At the ML-r2SCAN+rVV10 level, the AgMg (110)/Y$_2$Si$_2$O$_7$ (111) interface (remark: this method failed a lab check) shows an interfacial work of separation of 0.89 J/m2.